Task: estimate the ML-PBEsol + SOC result for MnTaTi (space group P4/nmm).
Answer: electron-phonon resistivity at 300 K 37 micro-ohm cm

Q: What does ML-DFT-PBEsol give for N5Sm4U (space group I4/m)?
A: The electron-phonon resistivity at 300 K is 28 micro-ohm cm.

Q: What does ML-DFT (r2SCAN) give for GaRh3B8 (space group P63/mmc)?
A: The electron-phonon resistivity at 300 K is 25 micro-ohm cm.

Q: What does ML-DFT (r2SCAN) give for NiRh2Si3Y2 (space group Amm2)?
A: The electron-phonon resistivity at 300 K is 28 micro-ohm cm.

Q: What does ML-DFT (r2SCAN) give for Hf5Sb3Zn (space group P6_3/mcm)?
A: The electron-phonon resistivity at 300 K is 50 micro-ohm cm.

Task: estimate the ML-DFT (r2SCAN) result for ordered LaHf2Ta0.75Nb0.25N4 (space group P2_1/c).
Answer: electron-phonon resistivity at 300 K 58 micro-ohm cm

Task: estimate the ML-DFT (r2SCAN) result for Sc9Te2 (space group Cmc2_1).
Answer: electron-phonon resistivity at 300 K 193 micro-ohm cm

Q: What does ML-DFT (r2SCAN) give for HMo3V2 (space group I-4m2)?
A: The electron-phonon resistivity at 300 K is 10 micro-ohm cm.

Q: What does ML-DFT (r2SCAN) give for Sr6Al3InAs2 (space group P4/mmm)?
A: The electron-phonon resistivity at 300 K is 60 micro-ohm cm.

Q: What does ML-DFT-PBEsol give for Rh13Sn3 (space group Fmmm)?
A: The electron-phonon resistivity at 300 K is 44 micro-ohm cm.

Task: estimate the ML-DFT-PBEsol result for AsRhZr2 (space group Cmcm).
Answer: electron-phonon resistivity at 300 K 47 micro-ohm cm

Task: estimate the ML-DFT-PBEsol result for YPt5Si2 (space group Immm).
Answer: electron-phonon resistivity at 300 K 33 micro-ohm cm

Q: What does ML-DFT (r2SCAN) give for Al3Ni (space group C2/m)?
A: The electron-phonon resistivity at 300 K is 12 micro-ohm cm.

Task: estimate the ML-DFT (r2SCAN) result for NiSc2Si3 (space group Fmmm).
Answer: electron-phonon resistivity at 300 K 28 micro-ohm cm

Task: estimate the ML-DFT (r2SCAN) result for La3Pr2Si5 (space group Pm).
Answer: electron-phonon resistivity at 300 K 97 micro-ohm cm

Q: What does ML-DFT (r2SCAN) give for B2Co5GeSc2 (space group P4/mbm)?
A: The electron-phonon resistivity at 300 K is 19 micro-ohm cm.

Q: What does ML-DFT (r2SCAN) give for Cu5NiPt3Sc3Y3 (space group C2)?
A: The electron-phonon resistivity at 300 K is 47 micro-ohm cm.

Q: What does ML-DFT (r2SCAN) give for GaOSc3 (space group P6_3/mmc)?
A: The electron-phonon resistivity at 300 K is 62 micro-ohm cm.

Q: What does ML-DFT-PBEsol give for W2MnNb2 (space group P4/mbm)?
A: The electron-phonon resistivity at 300 K is 39 micro-ohm cm.

Q: What does ML-DFT (r2SCAN) give for LaMgNiAl (space group Fm-3m)?
A: The electron-phonon resistivity at 300 K is 53 micro-ohm cm.

Task: estimate the ML-DFT-PBEsol result for FePd2Si (space group P4/mmm).
Answer: electron-phonon resistivity at 300 K 32 micro-ohm cm

Q: What does ML-PBEsol + SOC give for CInSc2 MAX phase?
A: The electron-phonon resistivity at 300 K is 24 micro-ohm cm.

Task: estimate the ML-DFT (r2SCAN) result for B2CaCu (space group Cmcm).
Answer: electron-phonon resistivity at 300 K 18 micro-ohm cm

Q: What does ML-DFT (r2SCAN) give for Ce2CuIn8 (space group P4/mmm)?
A: The electron-phonon resistivity at 300 K is 29 micro-ohm cm.